Surrogate-model predictions

With surrogate HSE06, we obtain for a complex of the Si-on-N substitution and one Be atom in place of a host Si atom at nearest-neighbour separation in β-Si3N4 (remark: shallow levels aren't counted) a E_C − ε(+2/+1) of 4.36 eV.
Calculations on a nearest-neighbor pair of rhenium on the indium site and substitutional molybdenum on the indium sublattice in bixbyite In2O3 with ML-estimated HSE06 (remark: shallow levels aren't counted) yield a +3/+2 level below the conduction band minimum of 0.62 eV.
Calculations on substitutional sulfur on the oxygen sublattice paired with a hydrogen atom at an interstitial site in alpha-Al2O3 [R-3c] with ML-HSE06 (remark: shallow levels aren't counted) yield a CBM-referenced depth of ε(+5/+3) of 7.94 eV.
Calculations on a Te_Ge substitution paired with a missing germanium atom in germanium with ML-estimated HSE06 (remark: shallow levels aren't counted) yield a distance of the 0/-1 level below the conduction band of 0.52 eV.
With ML-HSE, we obtain for the complex formed by C-site K and vanadium at an interstitial site in 3C-SiC [F-43m] (remark: shallow levels aren't counted) a trap depth Ec − Et (-1/0) of 0.11 eV.
With surrogate HSE06, we obtain for a nearest-neighbor pair of a lithium atom at an interstitial site and an extra, interstitial copper atom in α-quartz SiO2 (remark: shallow levels aren't counted) a transition level below conduction band (0/-2) of 0.02 eV.
Calculations on the Y_Hf substitutional defect and In on the Hf sublattice on neighbouring sites in monoclinic HfO2 [P21/c] with surrogate HSE06 (remark: shallow levels aren't counted) yield a E_C − ε(0/-2) of 4.56 eV.
Calculations on an O interstitial beside Fe substituting for Mg in MgO [Fm-3m] with estimated HSE06 (remark: shallow levels aren't counted) yield a depth of the 0/-1 level below the CBM of 2.19 eV.
With ML-estimated HSE06, we obtain for Te on the O sublattice with Al substituting for Hf as its nearest neighbour in HfZrO4 [Pc] (an ordered alloy) (remark: shallow levels aren't counted) a +3/+1 thermodynamic level below the CBM of 3.8 eV.
Calculations on Sc on Al's site next to interstitial Al in w-AlN with estimated HSE06 (remark: shallow levels aren't counted) yield a depth of the 0/-1 level below the CBM of 0.67 eV.
Calculations on Cu at a Ti site next to a Ti vacancy in anatase TiO2 with surrogate HSE06 (remark: shallow levels aren't counted) yield a transition level below conduction band (+1/0) of 2.9 eV.
Calculations on C substituting for B next to Mg substituting for B in bulk hexagonal BN with ML-HSE06 (remark: shallow levels aren't counted) yield a 0/-1 level below the conduction band minimum of 0.63 eV.